Estimates for ideal, clean interfaces

Formula	Method	Remark	Work of separation [J/m²]
Sr(001)/BaO-terminated cubic perovskite-structured BaSnO₃(001)	estimated r2SCAN+rVV10	this method failed a lab check: a work of adhesion's change between two substrates	0.88
I-4 ZnGa2Te4(100) on Fm-3m SrF2(110)	estimated r2SCAN+rVV10	-	0.18
W₂C(111)/Mo₃Si(100) junction	estimated r2SCAN+rVV10	-	4.85
Sr₂ZnN₂(001)/SrMg₂N₂(101̄1) junction	estimated r2SCAN+rVV10	-	0.9
Ti₂GaC(101̄0)/BP(100) junction	estimated r2SCAN+rVV10	this method failed a lab check: work of separation	2.79
V₃Ge(100)/Ta(100) junction	estimated r2SCAN+rVV10	-	4.9
NbSe₂(0001)/InGaO₃(101̄0) junction	estimated r2SCAN+rVV10	this method failed a lab check: work of separation	0.39
P63/mmc Hf(10-11) on P63/mmc Hf3Al3C5(0001)	estimated r2SCAN+rVV10	-	3.83
Rh(001)/FeSi-structured CoSi(001)	estimated r2SCAN+rVV10	this method has passed no lab check, and failed one on pairs that react	4.41
Fm-3m NdSe(100) on Fd-3m MgCu2(111)	estimated r2SCAN+rVV10	-	1.68
Co(0001)/tungsten carbide-structured MoC(101̄1)	estimated r2SCAN+rVV10	this method has passed no lab check, and failed one on pairs that react	4.01
Fd-3m LuRh2(111) on P6/mmm ScB2(11-20)	estimated r2SCAN+rVV10	-	4.28
MgAu(110)/Ag₂GeS₃(100) junction	estimated r2SCAN+rVV10	this method failed a lab check: work of separation	0.94
Sr(101̄1)/Ni₂In₃(101̄0) junction	estimated r2SCAN+rVV10	-	1.94
Ti₂Se(010)/PdTe₂(0001) junction	estimated r2SCAN+rVV10	-	2.16
P-3m1 Ni2In3(01-11) on F-43m SiC(100)	estimated r2SCAN+rVV10	this method failed a lab check: work of separation	3.41